Estimated by a model fitted to DFT

ML-predicted r2SCAN+rVV10 run on Td-WTe2(001)/hexagonal Cd(10-10) interface finished: W_sep = 0.5 J m-2
ML-predicted r2SCAN+rVV10 run on R32 Ni3Se2(01-12) on Fm-3m Co2MnGe(110) finished: W_sep = 2.41 J m-2
ML-predicted r2SCAN+rVV10 run on orthorhombic ThS2(001)/SnSe(010) (Cmcm) interface finished: W_sep = 0.58 J m-2
ML-predicted r2SCAN+rVV10 run on orthorhombic Hf3AlN(001)/cubic Ca(111) interface finished: W_sep = 1.69 J m-2
ML-predicted r2SCAN+rVV10 run on Rh(111)–HfGeO4(001) (scheelite structure) interface (remark: this method failed a lab check: a work of adhesion's change between two substrates) finished: W_sep = 1.28 J m-2
ML-predicted r2SCAN+rVV10 run on I4/mcm Ta5Si3(110) on Pm-3m Ni3Si(110) finished: W_sep = 5.47 J m-2
ML-predicted r2SCAN+rVV10 run on cubic RuAl(111)/tetragonal TiAl3(101) interface finished: W_sep = 5.67 J m-2
ML-predicted r2SCAN+rVV10 run on Fm-3m BaO(100) on R-3m SmSI(0001) finished: W_sep = 0.33 J m-2
ML-predicted r2SCAN+rVV10 run on monoclinic Nb6C5(110)/cubic CdTe(110) interface (remark: this method failed a lab check: work of separation) finished: W_sep = 1.52 J m-2
ML-predicted r2SCAN+rVV10 run on NiAl(110)–VSi2(0001) (C40 structure) interface (remark: this method has passed no lab check, and failed one on pairs that react) finished: W_sep = 3.3 J m-2
ML-predicted r2SCAN+rVV10 run on hexagonal Ru(10-10)/trigonal CaMg2As2(10-11) interface (remark: this method failed a lab check: work of separation) finished: W_sep = 2.05 J m-2
ML-predicted r2SCAN+rVV10 run on CuAu(101)–ZnF2(100) (rutile structure) interface (remark: this method has passed no lab check, and failed one on pairs that react) finished: W_sep = 0.43 J m-2
ML-predicted r2SCAN+rVV10 run on hexagonal MnSb(10-10)/brownmillerite Ba2In2O5(100) interface (remark: this method failed a lab check: work of separation) finished: W_sep = 2.32 J m-2
ML-predicted r2SCAN+rVV10 run on trigonal SrMg2N2(0001)/half-Heusler YNiSb(110) interface finished: W_sep = 1.41 J m-2
ML-predicted r2SCAN+rVV10 run on Fm-3m PrH2(111) on P21/m TaS3(10-1) finished: W_sep = 1.21 J m-2
ML-predicted r2SCAN+rVV10 run on Pa-3 PdSb2(111) on P63/mmc WSe2(0001) (remark: this method failed a lab check: work of separation) finished: W_sep = 0.76 J m-2
ML-predicted r2SCAN+rVV10 run on cubic ScSe(100)/perovskite CaSnO3(010) interface (remark: this method failed a lab check: work of separation) finished: W_sep = 2.63 J m-2
ML-predicted r2SCAN+rVV10 run on cubic TaC(100)/hexagonal PdTe(10-11) interface finished: W_sep = 1.47 J m-2
ML-predicted r2SCAN+rVV10 run on wurtzite-derived Zn2PN3(100)/orthorhombic Sr2Sn(100) interface finished: W_sep = 1.44 J m-2
ML-predicted r2SCAN+rVV10 run on R-3m RbLaO2(10-14) on Pnma Ba3GeO(010) finished: W_sep = 0.66 J m-2
ML-predicted r2SCAN+rVV10 run on SiC(111)B (F-43m)/orthorhombic Na2PtO2(011) interface finished: W_sep = 1.71 J m-2
ML-predicted r2SCAN+rVV10 run on rhombohedral CuGaO2(01-12)/rhombohedral CsGeI3(11-20) interface finished: W_sep = 0.35 J m-2
ML-predicted r2SCAN+rVV10 run on trigonal Ti3O(0001)/MAX-phase V2GaC(0001) interface finished: W_sep = 5.22 J m-2
ML-predicted r2SCAN+rVV10 run on tetragonal Nb5Te4(110)/cubic YPo(100) interface finished: W_sep = 0.56 J m-2